crystal & space group & system & functional & remark & result \\
\hline
La$_{2}$WO$_{6}$ (lanthanum tungsten oxide) & P2$_{1}$2$_{1}$2$_{1}$, no. 19 & vacant O site, in the growth that favours it most & ML-r2SCAN with HSE06 band edges & further charges may be stable & defect formation energy with E$_{F}$ halfway between the VBM and CBM -1.16 eV \\
NbCr$_{2}$Ru$_{3}$ intermetallic & P4/mmm, no. 123 & - & ML-r2SCAN & - & ΔH$_{f}$ -0.05 eV per atom \\
TiTa$_{3}$S$_{6}$ (titanium tantalum sulfide) & Cmcm, no. 63 & - & ML-r2SCAN+rVV10 & - & bulk elastic modulus 103 GPa \\
cubic InSb (111)A/trigonal SiO$_{2}$ (01-11) heterojunction & - & - & ML-r2SCAN+rVV10 with HSE06 band edges & - & valence band step from SiO$_{2}$ to InSb 4.33 eV \\
ordered Ga$_{0.75}$Al$_{0.25}$As & P-43m, no. 215 & vacant As site, in the growth that favours it most & ML-r2SCAN with HSE06 band edges & further charges may be stable & defect formation energy with E$_{F}$ halfway between the VBM and CBM 3.05 eV \\
BaSnAs (barium tin arsenide) & P2$_{1}$/c, no. 14 & (100) face & ML-RPBE & - & RPBE adsorption energy of H 0.26 eV \\
Co$_{4}$NiO$_{8}$ (cobalt nickel oxide) & Cm, no. 8 & - & ML-r2SCAN+U & - & electron effective mass 4.2 m_0 \\
MnGa2TeO6 & I-42m & - & ML-r2SCAN & - & m$_{h}$ 10.8 m_0 \\
ordered Mg$_{0.5}$Cd$_{0.5}$Te$_{0.5}$Se$_{0.5}$(11-20) surface & R3m, no. 160 & - & ML-r2SCAN+rVV10 & - & E$_{vac}$ − E$_{VBM}$ 5.66 eV \\
a-(SiO$_{2}$)$_{0.592}$(Na$_{2}$O)$_{0.261}$(B$_{2}$O$_{3}$)$_{0.148}$ & - & - & ML-r2SCAN with HSE06's shift & a learned potential made the glass; this method failed a lab check & estimated band gap energy by the Tauc method 6.03 eV \\
In$_{2}$AlAsP$_{2}$ & P2$_{1}$, no. 4 & - & ML-HSE06 & - & electronic dielectric constant 8.9 \\
amorphous Ni78Sc22 oxide & - & - & ML-HSE06 & a learned potential made the glass & estimated band gap (tail states included) 4.15 eV \\
Pt$_{2}$AgGa$_{2}$ intermetallic & P4/mbm, no. 127 & - & ML-r2SCAN & - & Drude plasma frequency 5.67 eV \\
half-Heusler LiAlSi (110)/cubic ZnTe (100) heterojunction & - & - & ML-r2SCAN+rVV10 with HSE06 band edges & - & valence band step from ZnTe to LiAlSi 0.81 eV \\
R3m InSe(0001) on Fm-3m SnTe(110) & - & - & ML-r2SCAN+rVV10 with HSE06 band edges & - & valence band step from SnTe to InSe -1.31 eV \\
Mn$_{9}$Co$_{8}$Pd$_{4}$ intermetallic & P-1, no. 2 & - & ML-PBEsol & - & shear modulus 109 GPa \\
amorphous 89SiO$_2$–11TiO$_2$ (mol%) & - & - & ML-r2SCAN & a learned potential made the glass & energy of formation (E$_{form}$) -2.94 eV per atom \\
P42/mnm RuO2(110) on Fd-3m Ge(110) & - & - & ML-r2SCAN+rVV10 with HSE06 band edges & this method failed a lab check & n-type Schottky barrier 0.67 eV \\
Sc$_{4}$Pd$_{2}$ZnSn intermetallic & R-3m, no. 166 & - & ML-r2SCAN & - & Drude plasma frequency 3.77 eV \\
Ga$_{4}$O$_{6}$F & P-43m, no. 215 & - & ML-r2SCAN+rVV10, from the Fermi surface & - & average plasma frequency ω$_{p}$ 2.08 eV \\
BeAlCrO$_{4}$ (beryllium aluminum chromium oxide) & P4$_{1}$22, no. 91 & - & ML-r2SCAN & - & ε$_{elec}$ from r2SCAN 3.85 \\
WAs & Pnma & - & ML-r2SCAN, quasi-harmonic to first order & - & mean linear thermal expansion coefficient at room temperature from r2SCAN 7.4 10⁻⁶/K \\
Rb$_{2}$C (rubidium carbide) & P6$_{3}$/mmc, no. 194 & (10-10) face & ML-r2SCAN+rVV10 & - & surface energy per unit area 0.10 J/m2 \\
LiInRh$_{2}$ intermetallic & P4/mmm, no. 123 & - & ML-r2SCAN & - & estimated electronic band gap 0.00 eV \\
monolayer ZrNCl on ZrTe2 & - & - & ML-r2SCAN+rVV10 with HSE06 band edges & this method failed a lab check & n-type Schottky barrier 0.40 eV \\
a-SiO$_{2}$/Fe$_{3}$Pd interface & - & - & ML-r2SCAN & a learned potential made the glass & work of separation with slabs frozen at the interface geometry 0.79 J/m2 \\
Ta$_{2}$Ni$_{3}$S$_{8}$ (tantalum nickel sulfide) & Pbam, no. 55 & interstitial Li atom & ML-HSE06 & further charges may be stable & (+/0) defect level above the top of the valence band 1.02 eV \\
a-HfSiO$_{4}$/crystalline W$_{3}$YN$_{4}$ interface, with 7 interfacial O atoms per nm² & - & - & ML-r2SCAN & a learned potential made the glass & work of separation with slabs frozen at the interface geometry 2.64 J/m2 \\
HfNiGe (hafnium nickel germanide) & Pnma, no. 62 & - & ML-r2SCAN & - & shear modulus 96 GPa \\
YMgNi2 & Amm2 & (110) surface & ML-r2SCAN & - & WF 3.48 eV \\
Zr (zirconium) & P6$_{3}$/mmc, no. 194 & dilute solid solution of palladium & ML-r2SCAN & - & dissolution energy from the elemental solute -0.47 eV \\
AgBi$_{4}$S$_{5}$O$_{11}$ & R-3, no. 148 & - & ML-r2SCAN & - & shear modulus 20.1 GPa \\